YF$_{5}$ [I4/m], substitutional Zr on the Y site (Zr$_{\mathrm{Y}}$) by ML-HSE06 (remark: further charges may be stable) → trap level E$_{t}$ − E$_{v}$ (0/+) 4.2 eV
Al$_{6}$Ga$_{2}$Si$_{4}$Pb$_{3}$O$_{23}$ [P2$_{1}$/m], Al on the Pb site (Al$_{\mathrm{Pb}}$) by ML-HSE06 (remark: further charges may be stable) → trap level E$_{t}$ − E$_{v}$ (0/+) 3.7 eV
zinc diphosphide [P4$_{3}$2$_{1}$2], substitutional N on the P site (N$_{\mathrm{P}}$) by ML-DD-RSH-CAM (remark: further charges may be stable) → trap level E$_{t}$ − E$_{v}$ (0/+) 0.0 eV
CuZn$_{2}$GaTe$_{4}$ [I$\bar{4}$], substitutional Cl on the Te site (Cl$_{\mathrm{Te}}$) by ML-DD-RSH-CAM (remark: further charges may be stable) → trap level E$_{t}$ − E$_{v}$ (0/+) 1.5 eV
CaMg$_{3}$SiN$_{4}$ [I4$_{1}$/a], substitutional Al on the Mg site (Al$_{\mathrm{Mg}}$) by ML-HSE06 (remark: further charges may be stable) → trap level E$_{t}$ − E$_{v}$ (0/+) 3.6 eV
Ta$_{2}$Ni$_{3}$S$_{8}$ [Pbam], H interstitial defect (H$_{\mathrm{i}}$) by ML-HSE06 (remark: further charges may be stable) → trap level E$_{t}$ − E$_{v}$ (0/+) 0.9 eV
Cu$_{2}$MgSe$_{2}$ [P2$_{1}$], interstitial Se (Se$_{\mathrm{i}}$) by ML-HSE06 (remark: further charges may be stable) → trap level E$_{t}$ − E$_{v}$ (0/+) 0.1 eV
Nd$_{2}$Cd$_{5}$S$_{8}$ [P2/m], substitutional In on the Cd site (In$_{\mathrm{Cd}}$) by ML-r²SCAN with HSE06 band edges (remark: further charges may be stable; 4f levels left out) → trap level E$_{t}$ − E$_{v}$ (0/+) 2.3 eV
magnesium selenite [Pnma], substitutional Ir on the O site (Ir$_{\mathrm{O}}$) by ML-r²SCAN with HSE06 band edges (remark: further charges may be stable) → trap level E$_{t}$ − E$_{v}$ (0/+) 2.1 eV
Dy$_{2}$PdGeO$_{6}$ [P2$_{1}$/c], substitutional Zr on the Dy site (Zr$_{\mathrm{Dy}}$) by ML-DD-RSH-CAM (remark: further charges may be stable; 4f levels left out) → trap level E$_{t}$ − E$_{v}$ (0/+) 3.3 eV
SrZn$_{2}$MoN$_{4}$ [P$\bar{1}$], substitutional Si on the Mo site (Si$_{\mathrm{Mo}}$) by ML-r²SCAN with HSE06 band edges (remark: further charges may be stable) → trap level E$_{t}$ − E$_{v}$ (0/+) 0.7 eV
Ba$_{3}$(BO$_{3}$)As [P6$_{3}$/mmc], vacancy on the O sublattice (V$_{\mathrm{O}}$) by ML-r²SCAN with HSE06 band edges (remark: further charges may be stable) → trap level E$_{t}$ − E$_{v}$ (0/+) 0.8 eV
SnGeO$_{4}$ [I4$_{1}$md], substitutional F on the O site (F$_{\mathrm{O}}$) by ML-r²SCAN with HSE06 band edges (remark: further charges may be stable) → trap level E$_{t}$ − E$_{v}$ (0/+) 3.0 eV
TmCuTeS [P2$_{1}$/c], substitutional vanadium on the Tm site by ML-HSE06 (remark: further charges may be stable; 4f levels left out) → trap level E$_{t}$ − E$_{v}$ (0/+) 0.0 eV
Zn$_{2}$S$_{3}$ [Pmn2$_{1}$], substitutional I on the S site (I$_{\mathrm{S}}$) by ML-HSE06 (remark: further charges may be stable) → trap level E$_{t}$ − E$_{v}$ (0/+) 1.5 eV
SrCaO$_{2}$ [I4$_{1}$/amd], substitutional Li on the Ca site (Li$_{\mathrm{Ca}}$) by ML-r²SCAN with HSE06 band edges (remark: further charges may be stable) → trap level E$_{t}$ − E$_{v}$ (0/+) 0.5 eV
magnesium silicon phosphide [Pna2$_{1}$], Si on the P site (Si$_{\mathrm{P}}$) by ML-DD-RSH-CAM (remark: further charges may be stable) → trap level E$_{t}$ − E$_{v}$ (0/+) 0.6 eV
Ca$_{2}$MnTe$_{3}$ [Cmcm], interstitial Te (Te$_{\mathrm{i}}$) by ML-r²SCAN+rVV10 with HSE06 band edges (remark: further charges may be stable) → trap level E$_{t}$ − E$_{v}$ (0/+) 0.4 eV
RbAuSe [Cmcm], H interstitial defect (H$_{\mathrm{i}}$) by ML-r²SCAN+rVV10 with HSE06 band edges (remark: further charges may be stable) → trap level E$_{t}$ − E$_{v}$ (0/+) 1.1 eV
Ca$_{7}$MnVP$_{6}$ [Ibam], vacancy on the Ca sublattice (v$_{\mathrm{Ca}}$) by ML-r²SCAN with HSE06 band edges (remark: further charges may be stable) → trap level E$_{t}$ − E$_{v}$ (0/+) 0.2 eV
CaPt$_{2}$Se$_{3}$ [P4$_{1}$2$_{1}$2], substitutional vanadium on the Pt site by ML-HSE06 (remark: further charges may be stable) → trap level E$_{t}$ − E$_{v}$ (0/+) 0.4 eV
BAsO$_{3}$Se [I$\bar{4}$2d], vacancy on the As sublattice (V$_{\mathrm{As}}$) by ML-HSE06 (remark: further charges may be stable) → trap level E$_{t}$ − E$_{v}$ (0/+) 1.2 eV
Sr$_{3}$Fe$_{2}$O$_{6}$ [I4/mmm], interstitial Sr (Sr$_{\mathrm{i}}$) by ML-HSE06 (remark: further charges may be stable) → trap level E$_{t}$ − E$_{v}$ (0/+) 3.1 eV
Sr$_{4}$CaO$_{5}$ [I4/m], substitutional Cl on the O site (Cl$_{\mathrm{O}}$) by ML-HSE06 (remark: further charges may be stable) → trap level E$_{t}$ − E$_{v}$ (0/+) 4.9 eV
BaAsSe3 [P21/c], P on Se's site by ML-r²SCAN+rVV10 with HSE06 band edges (remark: further charges may be stable) → trap level E$_{t}$ − E$_{v}$ (0/+) 0.8 eV
La2MgScSiN5 [P-1], Sc on N's site by ML-DD-RSH-CAM (remark: further charges may be stable) → trap level E$_{t}$ − E$_{v}$ (0/+) 1.9 eV
CdZnO$_{2}$ [Pna2$_{1}$], substitutional Ag on the Cd site (Ag$_{\mathrm{Cd}}$) by ML-HSE06 (remark: further charges may be stable) → trap level E$_{t}$ − E$_{v}$ (0/+) 0.2 eV
Na₂UF₈ [I4/mmm], Ca_Na defect by ML-r²SCAN with HSE06 band edges (remark: further charges may be stable) → trap level E$_{t}$ − E$_{v}$ (0/+) 3.3 eV
ullmannite-type BiIrSe, substitutional F on the Se site (F$_{\mathrm{Se}}$) by ML-HSE06 (remark: further charges may be stable) → trap level E$_{t}$ − E$_{v}$ (0/+) 1.1 eV
LiB$_{13}$C$_{2}$ [Imma], C on the Li site (C$_{\mathrm{Li}}$) by ML-r²SCAN with HSE06 band edges (remark: further charges may be stable) → trap level E$_{t}$ − E$_{v}$ (0/+) 1.1 eV
Bi(HAsO$_{3}$)(AsO$_{3}$) [Cc], vacancy on the O sublattice (V$_{\mathrm{O}}$) by ML-r²SCAN+rVV10 with HSE06 band edges (remark: further charges may be stable) → trap level E$_{t}$ − E$_{v}$ (0/+) 2.0 eV
gallium telluride [P6$_{3}$/mmc], substitutional I on the Te site (I$_{\mathrm{Te}}$) by ML-HSE06 (remark: further charges may be stable) → trap level E$_{t}$ − E$_{v}$ (0/+) 0.7 eV